Machine-learning estimates:

According to ML-HSE06, Cl on O's site in PrInO3 (Pnma) (remark: further charges may be stable; 4f levels left out) has a transition level above valence band (+1/0) of 4.27 eV. At the ML-r2SCAN with HSE06's shift level, non-crystalline Ge<sub>24</sub>As<sub>42</sub>Se<sub>34</sub> (remark: a learned potential made the glass; this method failed a lab check) shows an estimated Tauc gap of 1.06 eV. At the ML-r2SCAN+rVV10 with HSE06 band edges level, the cubic CsF(100)/rhombohedral RbYS<sub>2</sub>(0001) heterointerface shows a valence offset (film less substrate) of -3.33 eV. According to ML-r2SCAN+rVV10, the Au(100)/1L-PtS<sub>2</sub> contact has a unrelaxed work of separation of 0.85 J/m². According to ML-r2SCAN with HSE06 band edges, the W/Ge(111) interface (remark: this method failed a lab check) has an electron barrier of 0.61 eV. According to ML-r2SCAN, MnTa<sub>8</sub> (R-3) has a plasma frequency of 4.58 eV. At the ML-r2SCAN+rVV10 level, TiAl(101) on a Fe2P-structured Pd<sub>2</sub>Si(11−21) substrate (remark: this method failed a lab check) shows a work of separation of 3.39 J/m². At the ML-r2SCAN level, Si and Mn on each other's sites in Ti16Mn23Si8 (P3) (charge: 0) shows an energy to exchange two nearby atoms of 0.39 eV. At the ML-r2SCAN level, La<sub>5</sub>SrF<sub>17</sub> (R3m) shows a bulk modulus of 93 GPa. According to ML-r2SCAN+rVV10 with HSE06 band edges, the point defect Cd<sub>Ca</sub> in Cd<sub>3</sub>CaSe<sub>4</sub> (P-43m) (in the growth that favours it most) (remark: further charges may be stable) has a formation energy with Fermi level in mid gap of -0.14 eV. At the ML-HSE06 + SOC level, the Zn<sub>0.8125</sub>Cd<sub>0.1875</sub>S/Hg<sub>0.1875</sub>Cd<sub>0.5</sub>Mg<sub>0.3125</sub>S heterojunction on Zn<sub>0.9375</sub>Cd<sub>0.0625</sub>S(110) (remark: this method failed a lab check) shows a hole barrier from the first layer into the second of -0.14 eV. At the ML-r2SCAN level, TaUCuO<sub>6</sub> (P-31c) shows a hole mass of 7.8 m_e.